Q: What does ML-r2SCAN+rVV10 give for KTh2P3 (P-6m2)?
A: The estimated band gap is 1.05 eV.

Q: What does ML-r2SCAN+rVV10 give for tetragonal Th$_{4}$Pt$_{3}$Sb$_{8}$ (P$\bar{4}$m2)?
A: The estimated band gap is 0.00 eV.

Task: estimate the ML-r2SCAN+U result for rhombohedral cobalt(II) metasilicate (CoSiO$_{3}$) (R$\bar{3}$).
Answer: estimated band gap 3.46 eV

Task: estimate the ML-DFT-r2SCAN result for Rh2RuS4 (C2/m).
Answer: estimated band gap 0.00 eV